Estimates, from a fitted model

# ML-estimated Debye temperature θ_D [K]; ML-estimated highest zone-centre phonon frequency [cm⁻¹]; ML-estimated bulk modulus [GPa]; ML-estimated melting point [K]
BaPd<sub>2</sub>S<sub>2</sub>Se<sub>2</sub>Sn | 198, 336, 42, 1165
CsMgNdTe<sub>3</sub> | 148, 213, 19, 1398
Bi<sub>0.2</sub>Sb<sub>0.8</sub> | 176, 141, 39, 751
Cu4LuPb | 246, 232, 100, 1218
SiIrBi<sub>3</sub> (Cmmm) | 154, 395, 68, 914
Ce<sub>2</sub>Ni<sub>5</sub>B<sub>2</sub> | 322, 579, 140, 1404
calcium monochloride | 291, 211, 32, 1185
IrCa<sub>3</sub>Sb<sub>3</sub> (Cm) | 233, 243, 53, 1482
Co<sub>2</sub>Ge<sub>3</sub>B<sub>3</sub> | 509, 696, 180, 1289
AlNi<sub>2</sub>Se | 267, 329, 110, 1296
CeB<sub>6</sub>Pd<sub>12</sub> | 300, 612, 170, 1480
Ba<sub>4</sub>Rh<sub>3</sub>O<sub>10</sub> | 305, 678, 110, 1594
Gd<sub>4</sub>Mg<sub>3</sub>Ni<sub>2</sub> | 215, 223, 47, 1008
YMnCo | 291, 244, 90, 1274
GeS<sub>0.97</sub>Se<sub>0.03</sub> (R3m) | 273, 318, 36, 864
SrOSi<sub>3</sub> | 434, 598, 80, 1407
Ga<sub>1.76</sub>P<sub>1.24</sub>W<sub>5</sub> | 331, 428, 270, 2001
GeAl<sub>2</sub>Ga<sub>6</sub>P<sub>10</sub>Zn | 439, 445, 80, 1512
RbInI<sub>3</sub> | 106, 159, 13, 608
SmGaP (P-62m) | 298, 308, 77, 1530
Eu<sub>2</sub>Lu<sub>7</sub>Te<sub>2</sub> | 173, 150, 44, 1744
Ta<sub>0.95</sub>Fe<sub>1.05</sub>P | 466, 441, 240, 2080
Sc2P7Pt12 | 223, 420, 200, 1453
As<sub>2</sub>Se<sub>2</sub>Br | 165, 284, 17, 567